Machine-learning estimates (not calculations):

Within ML-DFT-r2SCAN, ThRu₂Si₂ (I4/mmm, #139) is found to have an imaginary part of the interband dielectric function at 3 eV of 12.2. Within ML-DFT-r2SCAN, FeNbCu₂ (P4/nmm, #129) is found to have an atomisation energy per atom of 4.67 eV per atom. Within ML-r²SCAN+rVV10, K3CeY2S6 (C2/m) is found to have a volume magnetization μ0M of 0.039 T. Within ML-DFT-r2SCAN, CaSb₂O₆ (P3̄1m, #162) is found to have a total IR intensity of 5579 km/mol. Within ML-r²SCAN+rVV10, BrCl (Cmcm, #63) is found to have a vibrational free energy at 200 K of -10.7 meV atom⁻¹. Sc₂O₂BrCl (Pmm2, #25) was studied in ML-DFT-r2SCAN, where its max. polar LO freq. equals 687 cm^-1. Within ML-r²SCAN shifted to the HSE06 gap, TlCd(SO₄)Br (P2₁/c, #14) is found to have a refractive index in the long-wavelength limit of 1.84. Within ML-r²SCAN+rVV10, Ag₄PbSi₂Te₆ (C2, #5) is found to have a cohesive energy including spin-orbit coupling of 3.00 eV per atom.